Task: estimate the ML-r2SCAN result for orthorhombic Ca6 Si1 Zn5 [Cmmm].
Answer: bulk modulus 38.8 GPa

Q: What does ML-r²SCAN+rVV10 give for K(110) on Pt2Si(101) (ThH2 structure) (remark: this method failed a lab check)?
A: The work of separation is 1.45 J/m².

Task: estimate the ML-r2SCAN result for a Ni₂In₃/AlP(001) stack.
Answer: interface energy 1.11 J/m²

Q: What does ML-r²SCAN with HSE06 band edges give for Eu on Ba's site in Ba2ZnMoO6 [Fm-3m] (remark: further charges may be stable)?
A: The transition level above valence band (+1/0) is 2.25 eV.